A fitted model's guesses for materials that may not exist (not first-principles results):

[ML-HSE06 hybrid DFT] SnGe2O6 (space group Pbcn): predicted bandgap energy = 3.63 eV
[ML-HSE06 hybrid DFT] CdO12Sn2Ti4Zn (space group Pmc2_1): predicted bandgap energy = 2.71 eV
[ML-HSE06 hybrid DFT] Cs2Na2Hg4Br9Cl3 (space group R-3): predicted bandgap energy = 3.05 eV
[ML-HSE06 hybrid DFT] F6HHgRb (space group Cm): predicted bandgap energy = 2.19 eV
[ML-HSE06 hybrid DFT] Y(HI2)I4 (space group C2): predicted bandgap energy = 2.69 eV
[ML-DD-RSH-CAM with spin-orbit coupling] Mg3O5Sn (space group I4/mcm): predicted bandgap energy = 4.98 eV
[ML-DD-RSH-CAM with spin-orbit coupling] Au8GeS6 (space group Pna2_1): predicted bandgap energy = 2.16 eV
[ML-HSE06 hybrid DFT] BaCuLuSSe2 (space group Cmcm): predicted bandgap energy = 1.84 eV